Machine-learning estimates, not calculations

* TiSi-terminated Ti5Si3(10−11)–Rh(111) interface: estimated r²SCAN+rVV10 (remark: this method has passed no lab check, and failed one on pairs that react) interfacial work of separation 5.11 J/m²
* SrGeO3(10-1)/GdTaO4(11-1) interface: estimated r²SCAN+rVV10 interfacial work of separation 1.17 J/m²